{"formula": "Ca3 P14 Si8", "sg": "P2₁/c", "xc": "ML-r2SCAN", "effective mass of electrons [m0]": 0.83}
{"formula": "Mo1 O6 Sr1 V1", "sg": "C2", "xc": "ML-r²SCAN+U", "effective mass of electrons [m0]": 7.7}